Approximate values: calculated results with some random noise added.

For a Zr atom occupying a La lattice site next to a vacancy on the O sublattice in hexagonal La₂O₃ (No. 164), approximate r2SCAN gives the (2+/+) charge transition level above the VBM as about 2.8 eV.
If you need the (+/0) charge transition level above the VBM for a C atom occupying a N lattice site in w-AlN, approximate PBE0 gives about 1.2 eV.
Entry for a N atom occupying a P lattice site next to an O atom occupying a P lattice site in 3C-GaP: approximate HSE06 (+/0) charge transition level above the VBM = 0.94 eV.
Evaluating the (+/0) charge transition level above the VBM for a Cu atom occupying a Zn lattice site next to a vacancy on the Zn sublattice in zincite (ZnO) with approximate PBE0 gives about 0.54 eV.
Based on approximate PBE0, the (-/2-) charge transition level above the VBM for a Ti atom occupying a Zr lattice site in monoclinic ZrO₂ (No. 14) is estimated at 5.73 eV.
At the approximate r2SCAN level, the (2+/0) charge transition level above the VBM for Al on Mg's site next to Al on Mg's site in MgO (Fm-3m) (remark: at or just beyond a band edge in HSE06) is 6.03 eV.
If approximate HSE06 is used for Ca on Y's site in cubic Y2O3 (Ia-3) (remark: the host may rearrange around Ca_Y(+1)), the resulting (+/0) charge transition level above the VBM is about 0.65 eV.
Question: For a Be atom occupying an Al lattice site next to a vacancy on the Al sublattice in w-AlN (remark: Be_Al–v_Al(-4) may not be converged; Be_Al–v_Al can rearrange into a lower defect), what is the (3-/4-) charge transition level above the VBM in approximate r2SCAN? Answer: about 3.54 eV.
The approximate PBE0 result for the (5-/6-) charge transition level above the VBM of an Al atom occupying a Hf lattice site next to a Ta atom occupying a Hf lattice site in ferroelectric orthorhombic HfO₂ (remark: some electrons of Al_Hf–Ta_Hf(-5) may be the host's own; Al_Hf–Ta_Hf(-5) may not be converged; some electrons of Al_Hf–Ta_Hf(-6) may be the host's own; Al_Hf–Ta_Hf(-6) may not be converged) is about 6.28 eV.
With the approximate HSE06 functional, the (2+/+) charge transition level above the VBM for a Hf atom occupying an Y lattice site next to a native O interstitial in C-type Y₂O₃ works out to about 0.69 eV.
The approximate HSE06 functional places the (3-/5-) charge transition level above the VBM for a vacancy on the Hf sublattice next to interstitial H in baddeleyite-type HfO₂ (remark: the host may rearrange around v_Hf–H_i(-5); v_Hf–H_i(-5) may not be converged) at 5.45 eV.
